Surrogate-model predictions

- monoclinic HfO2 (space group P21/c), complex of O occupying one Hf site and a single O interstitial at nearest-neighbour separation: ML-estimated HSE06 pair binding energy at total charge -4 0.5 eV
- diamond cubic Si, nearest-neighbor pair of a vacant Si site and Al substituting for Si: ML-estimated HSE06 fixed-charge binding energy (q = -2) 0.83 eV
- 4H-SiC (space group P63mc), Sc replacing a Si atom next to a Se atom occupying a C site: ML-HSE06 (remark: shallow levels aren't counted) transition level below conduction band (+1/0) 0.18 eV
- β-Si3N4, Mg-on-Si substitution paired with one Y atom in place of a host Si atom at nearest-neighbour distance: ML-HSE06 neutral binding energy 1.19 eV
- α-Al2O3, Mg occupying one Al site and the Cl_i defect on neighbouring sites: ML-predicted HSE06 (remark: shallow levels aren't counted) ε(+1/0) measured down from the conduction band edge 7.22 eV
- hexagonal La2O3, Hf on La's site next to interstitial N: estimated HSE06 (remark: shallow levels aren't counted) ε(+4/+3) measured down from the conduction band edge 3.96 eV
- ZnTe (space group F-43m), Sr_Zn substitution paired with an iron interstitial: ML-predicted HSE06 binding energy (positive if they attract) (Sr_Zn(0) + Fe_i(0) → Sr_Zn–Fe_i(0)) 0.14 eV
- bixbyite Y2O3, complex of Si at a site normally held by Y and Ga at a site normally held by Y at nearest-neighbour separation: ML-estimated HSE06 fixed-charge binding energy (q = -2) 0.73 eV
- monoclinic ZrO2, Ti on Zr's site next to Ti on Zr's site: ML-predicted HSE06 (remark: shallow levels aren't counted) transition level above valence band (+2/+1) 0.25 eV
- wurtzite AlN, Ta on the Al site next to a N vacancy: ML-HSE06 Fermi-level-dependent binding energy at mid-gap 0.14 eV
- α-quartz SiO2 (space group P3221), Y substituting for Si and the C_O substitutional defect on neighbouring sites: surrogate HSE06 (remark: shallow levels aren't counted) +3/+1 thermodynamic level (from VBM) 1.64 eV
- zinc-blende ZnSe, Te on Se moving with a neighbouring V_Se carrying total charge 0: estimated HSE06 migration enthalpy 2.49 eV